# Output of a DFT surrogate for materials that may not exist

* Na2WS4 in I-42m, (102) surface, from the bulk band edges: ML-DFT-HSE06 ionisation energy 6.13 eV
* C3H16N6O2S3 in C2/c, (110) surface, from the bulk band edges: ML-DFT-r2SCAN ionisation energy 5.63 eV
* NiAu3O6(100) slab in C2/c, from the bulk band edges: ML-r²SCAN+U ionisation energy 6.83 eV
* Ca4MgTe5(10-11) slab in R-3m, from the bulk band edges: ML-r²SCAN+rVV10 ionisation energy 4.92 eV
* MgAsP(011) slab in I212121, from the bulk band edges: ML-DFT-HSE06 ionisation energy 4.96 eV
* ZrWO4(010) slab in Pmn21, from the bulk band edges: ML-DFT-HSE06 ionisation energy 5.86 eV
* SrRbVO4 in P21/m, (010) surface, from the bulk band edges: ML-DFT-HSE06 ionisation energy 7.57 eV
* C4H12O3Si in P21/c, (011) surface, from the bulk band edges: ML-r²SCAN+rVV10 ionisation energy 6.20 eV
* AsSSe(201) slab in C2/m, from the bulk band edges: ML-DFT-HSE06 ionisation energy 5.25 eV
* Hf6Fe2Ni6O21 in P2, (10-1) surface, from the bulk band edges: ML-r²SCAN+U ionisation energy 5.84 eV
* ZnFe2F8(110) slab in P-4, from the bulk band edges: ML-r²SCAN+U ionisation energy 10.53 eV
* KHC2O4(010) slab in P21/c, from the bulk band edges: ML-DFT-HSE06 ionisation energy 7.07 eV
* BaGe2PN5 in P212121, (011) surface, from the bulk band edges: ML-DFT-HSE06 ionisation energy 5.00 eV
* Y4CdI2O11 in P-1, (100) surface, from the bulk band edges: ML-r²SCAN+rVV10 ionisation energy 5.27 eV
* CuMg(OH)3Cl in P21/m, (001) surface, from the bulk band edges: ML-r²SCAN+rVV10 ionisation energy 5.66 eV
* HoO(NO3) in Aem2, (211)-oriented surface, from the bulk band edges: ML-DFT-HSE06 (remark: 4f levels left out) ionisation energy 8.67 eV
* KHo(CO3)2(001) slab in C2/c, from the bulk band edges: ML-DFT-HSE06 (remark: 4f levels left out) ionisation energy 7.98 eV
* BeAlAsTe(001) slab in Pmn21, from the bulk band edges: ML-DFT-HSE06 ionisation energy 5.57 eV
* Ca2H7FeO8B(010) slab in P21/c, from the bulk band edges: ML-r²SCAN+U+rVV10 ionisation energy 4.67 eV
* Ca2MnSi2O7(110) slab in P-421m, from the bulk band edges: ML-DFT-HSE06 ionisation energy 5.57 eV
* ScBi2AuSe5 in P1, (100) surface, from the bulk band edges: ML-r²SCAN+rVV10 ionisation energy 5.11 eV
* CuZnGaTe3(010) slab in Cm, from the bulk band edges: ML-DFT-r2SCAN ionisation energy 4.67 eV
* BaAgGaTe3(10-1) slab in P21/m, from the bulk band edges: ML-DFT-HSE06 ionisation energy 4.18 eV
* Sc2O3(103) slab in Fddd, from the bulk band edges: ML-DFT-HSE06 ionisation energy 7.09 eV